Estimates, from a fitted model

For each compound: ML-estimated thermal conductivity k [W/(cm K)]; ML-estimated formation enthalpy [eV per atom]
intermetallic AlNiSn: 0.78, -0.37
TlIr2Te3.97S0.03: 0.0291, -0.30
Rb3NbPb6SeBr18: 0.00270, -1.18
Cs2CdSiC2O8: 0.0105, -2.08
rhombohedral SrGa2GeSe6 (space group R3): 0.0070, -0.97
YSAl: 0.172, -1.53
rubidium vanadium selenide (Rb3VSe4): 0.0073, -1.16
monoclinic DyCuP4O12 (space group P2_1/c): 0.0250, -2.57
Pb0.3Ba0.7S (space group Fm-3m): 0.0086, -1.82
TbGe4P12: 0.0422, -0.28
PrAgS2 (space group I-42d): 0.0094, -1.54
thulium manganese antimonide (TmMnSb): 0.0390, -0.71
intermetallic Mn2InV: 0.133, -0.14
intermetallic Ba4EuAgBi3: 0.0077, -1.02
cobalt palladium oxide (CoPd2O5): 0.074, -0.74
cadmium zinc telluride (Cd0.99Zn0.01Te): 0.0407, -0.51
BaTeS2: 0.0121, -1.25
GdMg4B3O10: 0.0336, -3.12
sodium silver bromide (Na2AgBr3): 0.0072, -1.40
Al2Si2O7: 0.097, -3.27
RbBiSeO: 0.0072, -1.12
ruthenium rhodium manganese silicide (Ru1.5Rh0.5MnSi): 0.141, -0.50
Na3CaN5O10: 0.0155, -1.03
Cd3As2RuO10: 0.0286, -1.45
P4Ge3Ni: 0.085, -0.22
hafnium copper antimonide (HfCuSb2): 0.187, -0.43
Si2Ru: 0.168, -0.50
CdGa2GeSe6: 0.0110, -0.64
intermetallic Ti0.8Nb0.2Fe2: 0.132, -0.24
Sm3Fe5O12 (space group Ia-3d): 0.051, -2.55
Mg0.94As0.06F2.06: 0.081, -3.75
Sc0.38Dy1.62Si2O7: 0.0336, -3.57